Values estimated by a neural network for real and hypothetical materials (not first-principles results).

Q: What does ML-r²SCAN with HSE06 band edges give for a S-site vacancy in Li4Zn3S5 in I-4m2, No. 119 (remark: further charges may be stable)?
A: The (0/-1) level relative to the valence band maximum is 3.38 eV.

Task: estimate the ML-hybrid DFT (HSE06) result for substitutional N on the O site in Dy2O3 in C2/m, No. 12 (remark: further charges may be stable; 4f levels left out).
Answer: (0/-1) level relative to the valence band maximum 2.00 eV